Machine-learning estimates, not calculations

surrogate r2SCAN+rVV10 predicts that Pm-3m MgAu(111) on P63/mcm Hf5Ge3(10-11) has a work of separation of 2.8 J/m².
surrogate r2SCAN+rVV10 gives hexagonal C(0001) grown on cubic TmIn3(111) a work of separation of 0.5 J/m².
surrogate r2SCAN+rVV10 predicts that rhombohedral PdCoO2(01-12) grown on tetragonal La2BiO2(101) has a work of separation of 1.5 J/m².
surrogate r2SCAN+rVV10 predicts that cubic YbHg(110) grown on cubic La2Zr2O7(110) (remark: this method failed a lab check: work of separation) has a work of separation of 1.2 J/m².
surrogate r2SCAN+rVV10 predicts that hexagonal Nb3S4(10-10) grown on hexagonal TaGe2(10-10) has a work of separation of 2.3 J/m².
surrogate r2SCAN+rVV10 predicts that Pnma PtSi(100) on P4/mmm NbRu(101) has a work of separation of 3.9 J/m².
surrogate r2SCAN+rVV10 predicts that cubic InP(110) grown on tetragonal HgCdTe2(100) [zincblende (110)] has a work of separation of 0.5 J/m².
surrogate r2SCAN+rVV10 gives tetragonal MoSi2(001) grown on hexagonal MnSb(10-11) a work of separation of 2.2 J/m².
surrogate r2SCAN+rVV10 gives P6/mmm NbAu2(10-10) on P-3m1 Sc2C(10-10) a work of separation of 3.3 J/m².
surrogate r2SCAN+rVV10 gives trigonal Ag2F(01-11) grown on cubic CdS(110) (remark: this method failed a lab check: work of separation) a work of separation of 0.9 J/m².
surrogate r2SCAN+rVV10 gives TiSi2(001) [Fddd] grown on tetragonal SrHCl(001) (remark: this method failed a lab check: work of separation) a work of separation of 0.5 J/m².
surrogate r2SCAN+rVV10 predicts that tetragonal W2B(001) grown on tetragonal Hf5Te4(110) has a work of separation of 2.4 J/m².